Estimated by a model fitted to DFT

monoclinic HfO2, pair made of a Fe interstitial defect and an Y dopant on a Hf site by surrogate DFT-HSE06 -> binding energy E_b (isolated defects minus complex) for neutral pair from neutral constituents 3.6 eV
C-type Sc2O3, pair made of a Zn dopant on a Sc site and a Na dopant on a Sc site by estimated DFT-HSE06 -> binding energy E_b (isolated defects minus complex) for neutral pair from neutral constituents 0.99 eV
wurtzite GaN in P63mc, Be on Ga's site next to interstitial Ga by ML-DFT-HSE06 (remark: shallow levels aren't counted) -> trap level E_t − E_v (+2/0) 2.94 eV
Si-I, pair made of a H interstitial defect and a Fe interstitial defect by ML-estimated DFT-HSE06 -> binding energy E_b (isolated defects minus complex) for n-type limit, E_F = E_c 1.11 eV
4H-SiC, pair made of a Zn dopant on a C site and a P dopant on a C site by ML-DFT-HSE06 -> binding energy E_b (isolated defects minus complex) for (P_C-Zn_C)•• from P_C• + Zn_C• -0.15 eV
bixbyite In2O3 in Ia-3, cubic, pair made of a Zr dopant on an In site and a Be dopant on an In site by ML-predicted DFT-HSE06 (remark: shallow levels aren't counted) -> trap level E_t − E_v (+2/+1) 0.59 eV
wurtzite AlN, pair made of a S dopant on a N site and an As dopant on a N site by ML-estimated DFT-HSE06 -> binding energy E_b (isolated defects minus complex) for (As_N-S_N)• from As_N× + S_N• -0.03 eV
monoclinic ZrO2 in P21/c, Si on Zr's site next to interstitial H by ML-DFT-HSE06 -> binding energy E_b (isolated defects minus complex) for (Si_Zr-H_i)′ from Si_Zr× + H_i′ 1.48 eV
α-quartz SiO2, pair made of a Nb dopant on a Si site and a B dopant on a Si site by estimated DFT-HSE06 -> binding energy E_b (isolated defects minus complex) for neutral pair from neutral constituents 4.19 eV
wurtzite BeO in P6_3mc, hexagonal, pair made of a C interstitial defect and a B dopant on a Be site by surrogate DFT-HSE06 (remark: shallow levels aren't counted) -> trap depth E_c − E_t (+5/+3) 8.49 eV
InGaZnO4 in P2/m, monoclinic, pair made of a N interstitial defect and a B dopant on a Zn site, atomically ordered alloy by estimated DFT-HSE06 -> binding energy E_b (isolated defects minus complex) for (B_Zn-N_i)•• from B_Zn• + N_i• 0.55 eV
alpha-Al2O3, pair made of a C interstitial defect and a Ti dopant on an Al site by ML-DFT-HSE06 (remark: shallow levels aren't counted) -> trap depth E_c − E_t (0/−1) 3.41 eV
bixbyite Y2O3 in Ia-3, cubic, I interstitial migration, 1+ charge state by ML-DFT-r2SCAN -> migration barrier 1.33 eV
zinc-blende GaP in F-43m, In on Ga's site next to interstitial H by ML-DFT-HSE06 -> binding energy E_b (isolated defects minus complex) for neutral pair from neutral constituents 0.02 eV
rutile SnO2, pair made of a Be dopant on a Sn site and an Al dopant on a Sn site by ML-DFT-HSE06 -> binding energy E_b (isolated defects minus complex) for n-type limit, E_F = E_c -0.69 eV
rhombohedral LaAlO3 in R-3c, K on Al's site next to a vacancy of Al by ML-predicted DFT-HSE06 (remark: shallow levels aren't counted) -> trap level E_t − E_v (−3/−4) 2.25 eV
diamond-cubic Ge in Fd-3m, cubic, pair made of a Li interstitial defect and a H interstitial defect by ML-DFT-HSE06 -> binding energy E_b (isolated defects minus complex) for p-type limit, E_F = E_v 0.02 eV
C in Fd-3m, cubic, pair made of a Co interstitial defect and a substitutional Mg impurity by ML-estimated DFT-HSE06 -> binding energy E_b (isolated defects minus complex) for (Mg_C-Co_i)× from Mg_C′ + Co_i• 3.24 eV
β-Ga2O3 in C2/m, monoclinic, pair made of an I dopant on an O site and an Ag dopant on a Ga site by estimated DFT-HSE06 -> binding energy E_b (isolated defects minus complex) for n-type limit, E_F = E_c 1.46 eV
cubic BAs in F-43m, Re on B's site next to Si on As's site by ML-predicted DFT-HSE06 -> binding energy E_b (isolated defects minus complex) for E_F = E_v + E_g/2 0.97 eV
2H-MoS2 in P63/mmc, Be on Mo's site next to O on S's site by ML-estimated DFT-HSE06 -> binding energy E_b (isolated defects minus complex) for neutral pair from neutral constituents 0.42 eV
MgO in Fm-3m, cubic, pair made of a vacancy on the Mg sublattice and an Y dopant on a Mg site by ML-predicted DFT-HSE06 (remark: shallow levels aren't counted) -> trap level E_t − E_v (0/−1) 0.75 eV
rutile GeO2 in P42/mnm, C on Ge's site next to Sb on Ge's site by estimated DFT-HSE06 -> binding energy E_b (isolated defects minus complex) for (C_Ge-Sb_Ge)′ from C_Ge× + Sb_Ge• + 2 e⁻ 0.62 eV
zincblende GaSb in F-43m, cubic, B interstitial migration, 3+ charge state by ML-DFT-r2SCAN -> migration barrier 0.8 eV